About these data: all values are estimated by a machine-learned model of the named method and are neither calculated nor measured. Some random noise has been added.

With the ML-estimated HSE06 functional, the pairwise binding energy for Se at a site normally held by Ge in the first coordination shell of Al on the Ge sublattice in SiGe, ordered as zinc blende (the real alloy is random) (remark: all defects neutral) works out to 1.6 eV.
Going by ML-estimated r2SCAN, the segregation energy (final minus initial energy as the dopant leaves the semiconductor interior for the best interface site) for amorphous SiO1.22N0.52 on SiGe(001) with a single O interstitial at the interface (remark: an idealized interface; a learned potential made the glass) should be about -1.7 eV.
For the Ni(001)/fluorite-type CaF2(111) boundary decorated with C at a coverage of 0.60 ML (remark: this method failed a lab check: a work of adhesion's change between two substrates), the impurity-modified work of separation at the ML-estimated r2SCAN+rVV10 level of theory is 0.6 J/m².
For a system consisting of Cr(110) on MnP-type NiGe(210) with S at an areal density of 4.0 nm^-2 where the two meet (remark: this method has passed no lab check, and failed one on pairs that react), the ML-estimated r2SCAN+rVV10 film-substrate work of separation (including relaxation, with the impurity remaining on the surface where it is more stable) is 1.9 J/m2.
Within ML-estimated HSE06, the interstitial trapping energy for Ge containing interstitial Nb attached to a complex of one vacancy and three Si on adjoining lattice sites (remark: all defects neutral) comes to about 3.53 eV.
Our ML-estimated HSE06 estimate of the association energy (energy released on pairing, with all species neutral) for the Ag interstitial and one Ga atom in place of a host Ge atom side by side in SiGe, ordered as zinc blende (the real alloy is random) is 1.44 eV.
Modelling substitutional Bi at the interface that Si(110) forms with IrSi (remark: an idealized interface) with ML-estimated r2SCAN, one finds that the solute segregation energy (energy with the dopant at its preferred interface site less that with it in the semiconductor) is about -0.74 eV.
Checked the ML-estimated HSE06 pair stabilization energy (energy saved by combining two neutral defects into a neutral complex) for a complex of O on the Ge sublattice and one Zr atom in an interstitial position at nearest-neighbour separation in SiGe, ordered as zinc blende (the real alloy is random) and got 2.06 eV.
According to ML-estimated HSE06, the binding energy (energy released when two neutral defects form a neutral pair) for substitutional As on the Se site directly beside the Pt_i defect in WSe2 (P63/mmc) equals about 1.7 eV.
According to ML-estimated r2SCAN+rVV10, the work of separation after relaxation for a film of Co(0001) on Al-ended γ-LiAlO2-type LiAlO2(101) with H at an areal density of 7.2 nm^-2 at the interface (remark: this method failed a lab check: a work of adhesion's change between two substrates) equals about 1.2 J/m2.
Note on a single La atom replacing Ge with Ni substituting for Si as its nearest neighbour in SiGe (F-43m): binding energy (cost of moving the two defects far apart, all species neutral) with ML-estimated HSE06 is 1.8 eV.
